Calculated results with some random noise added

The Cu_Ga-Zn_Ga complex in GaAs was studied in approximate HSE06 hybrid DFT, where its pair binding energy (E_F = E_v + E_g/2, positive if bound) equals -0.68 eV.
The Hf_Zr-Ti_Zr complex in baddeleyite (ZrO2) was studied in approximate HSE06 hybrid DFT, where its pair binding energy ((Hf_Zr-Ti_Zr)× formed from Hf_Zr× + Ti_Zr×, positive if bound) equals -0.19 eV.
The C_Si-F_i complex in low quartz (SiO2) was studied in approximate HSE06 hybrid DFT (remark: some electrons of C_Si–F_i(-3) may be the host's own; C_Si–F_i(-3) may not be converged; C_Si–F_i can rearrange into a lower defect; some electrons of C_Si(-2) may be the host's own; the host may rearrange around C_Si(-2); F_i can rearrange into a lower defect), where its pair binding energy ((C_Si-F_i)′′′ formed from C_Si′′ + F_i′, positive if bound) equals -0.39 eV.
Within approximate HSE06 hybrid DFT, the C_S-C_S complex in tungstenite (WS2) (No. 194) is found to have a pair binding energy (neutral defects, positive if bound) of 1.14 eV.
Within approximate HSE06 hybrid DFT, the Mg_Si-H_i complex in 4H-SiC is found to have a pair binding energy (n-type limit, E_F = E_c, positive if bound) of -0.41 eV.
Within approximate HSE06 hybrid DFT, the Mg_Zn-V_O complex in InGaZnO4 (No. 10) (ordered alloy) is found to have a pair binding energy ((Mg_Zn-V_O)•• formed from Mg_Zn× + V_O••, positive if bound) of -0.2 eV.
The Al_Ga-Cl_O complex in β-Ga2O3 (No. 12) was studied in approximate HSE06 hybrid DFT, where its pair binding energy (neutral defects, positive if bound) equals -0.6 eV.
Within approximate HSE06 hybrid DFT, the S_C-H_i complex in diamond (C) is found to have a pair binding energy (neutral defects, positive if bound) of 2.89 eV.
The N_Si-V_Si complex in Si was studied in approximate HSE06 hybrid DFT, where its pair binding energy ((N_Si-V_Si)• formed from N_Si• + V_Si×, positive if bound) equals 1.87 eV.
Within approximate HSE06 hybrid DFT, the Hf_Al-N_O complex in corundum (Al2O3) is found to have a pair binding energy ((Hf_Al-N_O)′ formed from Hf_Al× + N_O′, positive if bound) of 0 eV.
The C_N-O_N complex in AlN was studied in approximate HSE06 hybrid DFT, where its pair binding energy (neutral defects, positive if bound) equals 4.55 eV.
Within approximate HSE06 hybrid DFT, the Mn_Ga-V_N complex in GaN is found to have a pair binding energy (neutral defects, positive if bound) of 2.55 eV.
The P_Se-H_i complex in 2H-WSe2 (No. 194) was studied in approximate HSE06 hybrid DFT, where its pair binding energy (E_F = E_v + E_g/2, positive if bound) equals 1.52 eV.
Within approximate HSE06 hybrid DFT, the Al_Zn-Mg_Zn complex in ZnO is found to have a pair binding energy (neutral defects, positive if bound) of -0.02 eV.
Within approximate HSE06 hybrid DFT, Al on La's site next to Sr on La's site in hexagonal La2O3 (P-3m1) is found to have a pair binding energy ((Al_La-Sr_La)′ formed from Al_La× + Sr_La′, positive if bound) of 0.33 eV.
Te on P's site next to a vacancy of P in zinc-blende GaP (F-43m) was studied in approximate HSE06 hybrid DFT (remark: Te_P–v_P can rearrange into a lower defect; v_P can rearrange into a lower defect), where its pair binding energy (neutral defects, positive if bound) equals 2.21 eV.
The Cl_Te-P_Te complex in ZnTe was studied in approximate HSE06 hybrid DFT (remark: the host may rearrange around Cl_Te–P_Te(-2); the host may rearrange around Cl_Te(-1)), where its pair binding energy ((Cl_Te-P_Te)′′ formed from Cl_Te′ + P_Te′, positive if bound) equals 0.35 eV.
The N_O-F_i complex in cubic In2O3 was studied in approximate HSE06 hybrid DFT (remark: N_O–F_i(+3) can rearrange into a lower defect; N_O–F_i(+3) is lower with its parts further apart; N_O–F_i can rearrange into a lower defect; F_i can rearrange into a lower defect), where its pair binding energy ((N_O-F_i)••• formed from N_O•••• + F_i′, positive if bound) equals 1.11 eV.
Within approximate HSE06 hybrid DFT, Si on Ge's site next to Y on Ge's site in alpha-quartz GeO2 (P3121) (remark: Si_Ge–Y_Ge can rearrange into a lower defect; the host may rearrange around Si_Ge–Y_Ge(+1); Y_Ge can rearrange into a lower defect; the host may rearrange around Y_Ge(+1)) is found to have a pair binding energy ((Si_Ge-Y_Ge)• formed from Si_Ge× + Y_Ge•, positive if bound) of 0.11 eV.
Within approximate HSE06 hybrid DFT, F on O's site next to a vacancy of O in wurtzite BeO (P63mc) is found to have a pair binding energy ((F_O-V_O)′ formed from F_O′ + V_O×, positive if bound) of 0.83 eV.
Ba on Hf's site next to N on O's site in monoclinic HfO2 (P21/c) was studied in approximate HSE06 hybrid DFT (remark: the host may rearrange around Ba_Hf(0)), where its pair binding energy ((Ba_Hf-N_O)•• formed from Ba_Hf× + N_O••, positive if bound) equals 3.3 eV.
Within approximate HSE06 hybrid DFT, the Si_In-Si_In complex in InP is found to have a pair binding energy ((Si_In-Si_In)•• formed from Si_In• + Si_In•, positive if bound) of -0.74 eV.
The Ge_Si-O_i complex in β-Si3N4 (No. 176) was studied in approximate HSE06 hybrid DFT, where its pair binding energy (neutral defects, positive if bound) equals -0.14 eV.
The F_O-Ga_Mg complex in MgO was studied in approximate HSE06 hybrid DFT, where its pair binding energy (neutral defects, positive if bound) equals 2.82 eV.
Within approximate HSE06 hybrid DFT, the V_Ge-F_i complex in zinc-blende Si0.5Ge0.5 (ordered alloy) (remark: v_Ge–F_i(+1) can rearrange into a lower defect; v_Ge–F_i can rearrange into a lower defect; v_Ge(0) can rearrange into a lower defect; F_i(+1) can rearrange into a lower defect; F_i can rearrange into a lower defect) is found to have a pair binding energy ((V_Ge-F_i)• formed from V_Ge× + F_i•, positive if bound) of 2.13 eV.
Within approximate HSE06 hybrid DFT, the F_O-P_Si complex in ZrSiO4 (No. 141) (remark: some electrons of F_O–P_Si(-4) may be the host's own; the host may rearrange around F_O(-1); some electrons of P_Si(-3) may be the host's own) is found to have a pair binding energy ((F_O-P_Si)′′′′ formed from F_O′ + P_Si′′′, positive if bound) of 1.85 eV.
Within approximate HSE06 hybrid DFT, the H_i-H_i complex in h-BN (remark: H_i–H_i(+2) is lower with its parts further apart) is found to have a pair binding energy ((H_i-H_i)•• formed from H_i• + H_i•, positive if bound) of -0.94 eV.
Within approximate HSE06 hybrid DFT, the Mg_Sc-V_Sc complex in cubic Sc2O3 (remark: the host may rearrange around v_Sc(+1)) is found to have a pair binding energy ((Mg_Sc-V_Sc)× formed from Mg_Sc′ + V_Sc•, positive if bound) of 1.03 eV.